Machine-learning estimates, not calculations

Within surrogate hybrid DFT (HSE06), an As–Ti defect pair (AsGa–TiGa) in wurtzite GaN (P63mc, hexagonal) is found to have a binding energy (positive if they attract) (Fermi level at the valence band's top) of -0.84 eV.